Within ML-r2SCAN with HSE06 band edges, a vacancy on the sulfur sublattice in osmium disulfide (OsS<sub>2</sub>) (space group Pa-3) (remark: further charges may be stable) is found to have a (+/0) CTL above the VBM of 0.67 eV.